Machine-learning estimates, not calculations

crystal	symmetry	case	method	remark	result
cuprite Cu2O	-	B on Cu's site next to interstitial C	ML-estimated HSE06	shallow levels aren't counted	ε(+2/+1) above the valence band maximum 0.35 eV
α-quartz SiO2	-	single As atom replacing Si paired with Se at a site normally held by O at nearest-neighbour distance	surrogate HSE06	shallow levels aren't counted	+1/-1 thermodynamic level (from VBM) 4.32 eV
β-Ga2O3	-	Zr_Ga substitution next to a Ni_i interstitial	ML-estimated HSE06	shallow levels aren't counted	transition level above valence band (+3/+2) 2.06 eV
crystalline InGaZnO4, with Ga and Zn ordered in rows	-	one N atom in place of a host O atom with substitutional Zn on the Ga site as its nearest neighbour	ML-HSE06	shallow levels aren't counted	transition level for +4/+3 relative to the VBM 0.8 eV
zinc-blende GaP	F-43m	complex of Nb at a Ga site and O on the P site	surrogate HSE06	shallow levels aren't counted	transition level above valence band (0/-1) 1.54 eV
baddeleyite-type HfO2	-	iron interstitial beside fluorine substituting for oxygen	ML-estimated HSE06	shallow levels aren't counted	energy of the +3/+2 transition above the valence band top 2.09 eV
zinc-blende CdTe	F-43m	La on Cd's site next to Si on Cd's site	ML-estimated HSE06	shallow levels aren't counted	+3/+1 level relative to the VBM 1 eV
Si-I	-	nearest-neighbor pair of Sb on the Si site and Pd replacing a Si atom	ML-estimated HSE06	shallow levels aren't counted	0/-1 level relative to the VBM 1.01 eV
diamond (C)	-	Mn substituting for C paired with a Na atom at an interstitial site	ML-estimated HSE06	shallow levels aren't counted	E(+1/0) − E_VBM 3.18 eV
α-Al2O3	-	Cr_i-Cu_i pair	ML-estimated HSE06	shallow levels aren't counted	transition level above valence band (0/-1) 7.23 eV
monoclinic ZrO2	P21/c	complex of a Na_Zr substitution and Y substituting for Zr	ML-estimated HSE06	shallow levels aren't counted	(-2/-4) level measured from the valence band maximum 1.96 eV
2H-WS2	-	nearest-neighbor pair of substitutional Ti on the W sublattice and Mn in place of one W atom	surrogate HSE06	shallow levels aren't counted	position of the -1/-2 level above the VBM 1.35 eV
germanium	-	boron atom occupying a germanium site beside an Au_Ge substitution	ML-predicted HSE06	shallow levels aren't counted	transition level above valence band (-1/-2) 0.49 eV
HfZrO4	Pc	Ca on Zr's site next to Ta on Hf's site, an ordered alloy	surrogate HSE06	shallow levels aren't counted	ε(-3/-5) above the valence band maximum 5.38 eV
tetragonal SrTiO3	-	Mg_Ti substitution beside beryllium on the titanium site	ML-predicted HSE06	shallow levels aren't counted	transition level for -2/-4 relative to the VBM 1.1 eV
zinc-blende GaAs	F-43m	Mn interstitial and a single Ga vacancy on neighbouring sites	surrogate HSE06	shallow levels aren't counted	0/-1 charge-state transition energy above the VBM 0.35 eV